Surrogate-model predictions

## Ti₂C(111) (Fd3̄m)/RbCaF₃(100) (Pm3̄m) interface
ML-predicted r²SCAN+rVV10 results
remark: this method failed a lab check: work of separation
work of interfacial separation: 0.9 J/m2

## W(100) (Pm3̄n)/Ba₂ZnSb₂(010) (Ibam) interface
ML-predicted r²SCAN+rVV10 results
remark: this method failed a lab check: work of separation
work of interfacial separation: 2.02 J/m2

## AlSb(110) (F4̄3m)/Li₃NbO₄(110) (I4̄3m) interface
ML-predicted r²SCAN+rVV10 results
work of interfacial separation: 0.67 J/m2

## Pd₇Se₂(001) (P2₁/c)/Zr(0001) (P6₃/mmc) interface
ML-predicted r²SCAN+rVV10 results
work of interfacial separation: 4.16 J/m2

## Ti₃O(101̄0) (P3̄1c)/GaN(101̄0) (P6₃mc) interface
ML-predicted r²SCAN+rVV10 results
remark: this method failed a lab check: work of separation
work of interfacial separation: 3.19 J/m2

## P4/mmm FePt(101) on Pnma Sr2Ge(100)
ML-predicted r²SCAN+rVV10 results
remark: this method failed a lab check: work of separation
work of interfacial separation: 1.31 J/m2

## HfH₂(101) (I4/mmm)/Sr₂Sn(100) (Pnma) interface
ML-predicted r²SCAN+rVV10 results
remark: this method failed a lab check: work of separation
work of interfacial separation: 0.75 J/m2

## ScPd₃(110) (Pm3̄m)/VFeSb(110) (F4̄3m) interface
ML-predicted r²SCAN+rVV10 results
remark: this method failed a lab check: work of separation
work of interfacial separation: 3.41 J/m2

## Pd(111) (Fm3̄m)/CaMg₂As₂(0001) (P3̄m1) interface
ML-predicted r²SCAN+rVV10 results
remark: this method failed a lab check: work of separation
work of interfacial separation: 2.1 J/m2

## WC(101̄1) (P6̄m2)/Hf₃Ge₂(110) (P4/mbm) interface
ML-predicted r²SCAN+rVV10 results
work of interfacial separation: 4.11 J/m2

## Ta₂AlC(0001) (P6₃/mmc)/SrGa₂Te₄(010) (Cccm) interface
ML-predicted r²SCAN+rVV10 results
remark: this method failed a lab check: work of separation
work of interfacial separation: 1.45 J/m2

## TiAl(101) on HfN(110) (rock salt structure)
ML-predicted r²SCAN+rVV10 results
remark: this method has passed no lab check, and failed one on pairs that react
work of separation (WoS): 3.35 J/m2

## F-43m TmNiSb(110) on Fm-3m Na2O(110)
ML-predicted r²SCAN+rVV10 results
work of interfacial separation: 1.33 J/m2

## Ir(111)–Sc₂Si₂O₇(110) interface
ML-predicted r²SCAN+rVV10 results
remark: this method failed a lab check: a work of adhesion's change between two substrates
work of separation (WoS): 0.96 J/m2

## P42/mnm RuO2(110) on Pm-3m Pd3Sn(100)
ML-predicted r²SCAN+rVV10 results
work of interfacial separation: 1.86 J/m2

## NaBr(110) (Fm3̄m)/GeSe(100) (Pnma) interface
ML-predicted r²SCAN+rVV10 results
work of interfacial separation: 0.24 J/m2

## La(001)–BaO-terminated BaTiO₃(001) interface
ML-predicted r²SCAN+rVV10 results
remark: this method failed a lab check: a work of adhesion's change between two substrates
work of separation (WoS): 1.04 J/m2

## Ga(010)–KBr(110) interface
ML-predicted r²SCAN+rVV10 results
remark: this method failed a lab check: a work of adhesion's change between two substrates
work of separation (WoS): 0.4 J/m2

## TiRe(100) (Pm3̄m)/B(011̄2) (R3̄m) interface
ML-predicted r²SCAN+rVV10 results
remark: this method failed a lab check: work of separation
work of interfacial separation: 5.43 J/m2

## PdHg(110) (P4/mmm)/ThSe₂(100) (Pnma) interface
ML-predicted r²SCAN+rVV10 results
remark: this method failed a lab check: work of separation
work of interfacial separation: 0.8 J/m2

## Cd(0001) (P6₃/mmc)/Y₃Ge₅(010) (Fdd2) interface
ML-predicted r²SCAN+rVV10 results
work of interfacial separation: 1.18 J/m2

## W₂C(010) (Pbcn)/ErMg(111) (Pm3̄m) interface
ML-predicted r²SCAN+rVV10 results
work of interfacial separation: 4.11 J/m2

## Im-3m Cr(100) on I4/mmm Gd2BiO2(001)
ML-predicted r²SCAN+rVV10 results
work of interfacial separation: 2.3 J/m2

## Ru(0001) (P6₃/mmc)/Bi₂O₂S(021) (Pnnm) interface
ML-predicted r²SCAN+rVV10 results
remark: this method failed a lab check: work of separation
work of interfacial separation: 1.58 J/m2

## P63/mmc Pt2B(0001) on C2/m MgV2O6(001)
ML-predicted r²SCAN+rVV10 results
remark: this method failed a lab check: work of separation
work of interfacial separation: 0.96 J/m2

## P3112 V6C5(0001) on Pnma ScAlO3(110)
ML-predicted r²SCAN+rVV10 results
remark: this method failed a lab check: work of separation
work of interfacial separation: 2.03 J/m2

## Fe(110)–TaB(101) interface
ML-predicted r²SCAN+rVV10 results
remark: this method has passed no lab check, and failed one on pairs that react
work of separation (WoS): 4.23 J/m2

## In(101)–baddeleyite-structured HfO₂(001) interface
ML-predicted r²SCAN+rVV10 results
remark: this method failed a lab check: a work of adhesion's change between two substrates
work of separation (WoS): 0.66 J/m2

## LaZn₅(0001) (P6/mmm)/ScPt₃(111) (Pm3̄m) interface
ML-predicted r²SCAN+rVV10 results
work of interfacial separation: 3.71 J/m2

## K(110) (Im3̄m)/Rh(100) (Fm3̄m) interface
ML-predicted r²SCAN+rVV10 results
work of interfacial separation: 1.34 J/m2

## LaZn₅(112̄1) (P6/mmm)/YbSi₂(112̄0) (P6/mmm) interface
ML-predicted r²SCAN+rVV10 results
work of interfacial separation: 1.81 J/m2

## Sc₅Ge₃(101̄0) (P6₃/mcm)/Hf₅Ge₃(101̄1) (P6₃/mcm) interface
ML-predicted r²SCAN+rVV10 results
work of interfacial separation: 3 J/m2